Surrogate-model predictions

Within ML-predicted r²SCAN+rVV10, PtSn(10-10) on a HoTe(100) substrate is found to have a separation work of 1.47 J/m².
Within ML-predicted r²SCAN+rVV10, InGaP2(100) [zincblende (110)] on a Bi2Al4O9(010) substrate is found to have a separation work of 0.5 J/m².
P63/mmc Er(0001) on I41md NbAs(103) was studied in ML-predicted r²SCAN+rVV10, where its separation work equals 3.04 J/m².
Pm-3m ScPt3(111) on P4/mmm SrNb4O6(001) was studied in ML-predicted r²SCAN+rVV10, where its separation work equals 1.82 J/m².
TaAs2(20-1) on a Hf2Si(101) substrate was studied in ML-predicted r²SCAN+rVV10, where its separation work equals 2.92 J/m².
AgAlSe2(110) on a CaO(100) substrate was studied in ML-predicted r²SCAN+rVV10, where its separation work equals 0.69 J/m².
the Tl(0001)/Al-terminated Ta2AlC(0001) interface was studied in ML-predicted r²SCAN+rVV10 (remark: this method has passed no lab check, and failed one on pairs that react), where its ideal work of separation (W_sep) equals 1.48 J/m².
CdAs2(100) on a CaCl2(110) substrate was studied in ML-predicted r²SCAN+rVV10, where its separation work equals 0.34 J/m².
Within ML-predicted r²SCAN+rVV10, TiAl3(001) on a Ni(111) substrate is found to have a separation work of 4.45 J/m².
Within ML-predicted r²SCAN+rVV10, Rb2Se3(110) on a SrMoO4(101) substrate is found to have a separation work of 0.47 J/m².
Within ML-predicted r²SCAN+rVV10, the Mo(110)/SrF2(110) interface (remark: this method failed a lab check: a work of adhesion's change between two substrates) is found to have an ideal work of separation (W_sep) of 0.47 J/m².
Within ML-predicted r²SCAN+rVV10, Ag3PS4(010) on a hexagonal ZnS(10-10) substrate is found to have a separation work of 0.51 J/m².
Within ML-predicted r²SCAN+rVV10, I4/mmm Y2BiO2(103) on I4/mmm WSi2(001) is found to have a separation work of 1.68 J/m².
Within ML-predicted r²SCAN+rVV10, the Co(0001)/YVO4(110) interface (remark: this method failed a lab check: a work of adhesion's change between two substrates) is found to have an ideal work of separation (W_sep) of 1.15 J/m².
Within ML-predicted r²SCAN+rVV10, HfSi(001) on a Ca4Bi2O(001) substrate (remark: this method failed a lab check: work of separation) is found to have a separation work of 0.99 J/m².
Within ML-predicted r²SCAN+rVV10, the NiAl(110)/LaAlO3(10−14) interface (remark: this method failed a lab check: a work of adhesion's change between two substrates) is found to have an ideal work of separation (W_sep) of 1.57 J/m².
Zr(0001) on a NbP(001) substrate was studied in ML-predicted r²SCAN+rVV10, where its separation work equals 4.3 J/m².
P42/mnm CoGa3(111) on P63/mmc AuSn(0001) was studied in ML-predicted r²SCAN+rVV10, where its separation work equals 2.24 J/m².
Within ML-predicted r²SCAN+rVV10, Fm-3m Rb2Te(111) on I41/amd CaCrO4(110) is found to have a separation work of 0.45 J/m².
Within ML-predicted r²SCAN+rVV10, Pnma ZrGe(010) on P4/nmm WO3(001) (remark: this method failed a lab check: work of separation) is found to have a separation work of 1.86 J/m².
Re(10-10) on a MoGe2(001) substrate was studied in ML-predicted r²SCAN+rVV10, where its separation work equals 4.23 J/m².
Within ML-predicted r²SCAN+rVV10, YGe3(001) on a PtTe2(0001) substrate is found to have a separation work of 0.91 J/m².
Within ML-predicted r²SCAN+rVV10, P-6m2 ZrTe(10-10) on P-1 Mg2V2O7(001) (remark: this method failed a lab check: work of separation) is found to have a separation work of 0.37 J/m².
monoclinic HfZrO4(10-2) [ferroelectric hafnia (210)] on a SnSe(100) [Pnma] substrate was studied in ML-predicted r²SCAN+rVV10, where its separation work equals 0.67 J/m².
P63/mmc Ti(0001) on Fd-3m Mg2GeO4(111) was studied in ML-predicted r²SCAN+rVV10 (remark: this method failed a lab check: work of separation), where its separation work equals 4.76 J/m².
P63/mmc NiAs(10-10) on I41/a CaZnF4(001) was studied in ML-predicted r²SCAN+rVV10 (remark: this method failed a lab check: work of separation), where its separation work equals 0.27 J/m².
Within ML-predicted r²SCAN+rVV10, K2UO4(001) on a Hf2N2S(0001) substrate is found to have a separation work of 0.39 J/m².
Within ML-predicted r²SCAN+rVV10, the Ce(111)/NiGe(011) interface (remark: this method has passed no lab check, and failed one on pairs that react) is found to have an ideal work of separation (W_sep) of 3.1 J/m².
P4/mmm TaRu(101) on P4/mmm NbRu(110) was studied in ML-predicted r²SCAN+rVV10, where its separation work equals 4.9 J/m².
Within ML-predicted r²SCAN+rVV10, Li(110) on a LiCoO2(0001) substrate (remark: this method failed a lab check: work of separation) is found to have a separation work of 1.62 J/m².
Within ML-predicted r²SCAN+rVV10, Fm-3m Ag(111) on R-3m KBiS2(11-20) (remark: this method failed a lab check: work of separation) is found to have a separation work of 0.72 J/m².
Within ML-predicted r²SCAN+rVV10, Cu(111) on a Lu(10-10) substrate is found to have a separation work of 3.33 J/m².